| formula | symmetry | method | m_h* [m_e] |
|---|---|---|---|
| zinc tin fluoride ZnSnF4 | C2/c, monoclinic | ML-r2SCAN+rVV10 | 2.00 |
| Ag2HgSnTe2S2 | P1 | ML-r2SCAN+rVV10 | 0.63 |
| MnAlH6SF2 | P3m1, trigonal | ML-r2SCAN+rVV10 | 3.6 |
| LaGdH2Cl4 | P-1 | ML-r2SCAN+rVV10 | 3.7 |
| Tl2Si34SnAs12P4 | P213 | ML-r2SCAN | 1.23 |
| cesium lithium thallium bromide CsLi2TlBr4 | P2/m, monoclinic | ML-r2SCAN+rVV10 | 1.22 |
| PoF4 | I41/amd | ML-r2SCAN | 1.68 |
| Sr3Ca3SiS8 | R-3m | ML-r2SCAN+rVV10 | 1.11 |
| iridium tin vanadium bromide IrSnVBr6 | P-6m2, hexagonal | ML-r2SCAN+U+rVV10 | 3.06 |
| zinc vanadium oxide ZnV3O8 | C2, monoclinic | ML-r2SCAN+U | 7.8 |
| silver cerium telluride Ag2CeTe3 | C2/m, monoclinic | ML-r2SCAN+rVV10 | 1.27 |
| rubidium magnesium nickel bromide Rb5Mg2Ni3Br15 | P1, triclinic | ML-r2SCAN+U+rVV10 | 4.4 |